Machine-learning estimates (not simulated directly)

When KBiMo2O8 (space group C2/c) is calculated with ML-r2SCAN, the low-frequency dielectric constant is 26. When rhombohedral AgMnBr3 (space group #166) is calculated with ML-r²SCAN+U+rVV10 and HSE06, the low-frequency dielectric constant is 9. When triclinic Sr15Ni16ZrO48 (space group #1) is calculated with ML-r²SCAN+U and HSE06, the low-frequency dielectric constant is 15. When K2NaGa3Si6S18 (space group C2/c) is calculated with ML-r²SCAN+U and HSE06, the low-frequency dielectric constant is 8. When monoclinic K2Hg2PdCl8 (space group #12) is calculated with ML-r²SCAN and r²SCAN+rVV10, the low-frequency dielectric constant is 8. When K4Si3GeB12 (space group P3m1) is calculated with ML-r2SCAN, the low-frequency dielectric constant is 9. We ran ML-r²SCAN and r²SCAN+rVV10 on Ba3(SH)4S (space group P-3m1) and found that its low-frequency dielectric constant is 8. When Ag2ZnSiSeS3 (space group Cm) is calculated with ML-r²SCANh, the low-frequency dielectric constant is 9.